A fitted model's guesses for known or invented materials (not simulated directly):

Formula & Space group & Theory & Result \\
\hline
Ba2Si2As6N3 & P-3m1, no. 164 & ML-r²SCAN & mean linear thermal expansion at 300 K 9.6 ppm/K \\
α-Zr5Si4 & - & ML-r²SCAN, quasi-harmonic to first order & mean linear thermal expansion at 300 K by r2SCAN 7.5 10⁻⁶/K \\
Ta7Cu3B7TeP7 & P21/m & ML-r²SCAN+rVV10, quasi-harmonic to first order & mean linear thermal expansion at 300 K by r2SCAN 6.9 10⁻⁶/K \\
ZrSc2O5 & Pnma, no. 62 & ML-r²SCAN & mean linear thermal expansion at 300 K 10.5 ppm/K \\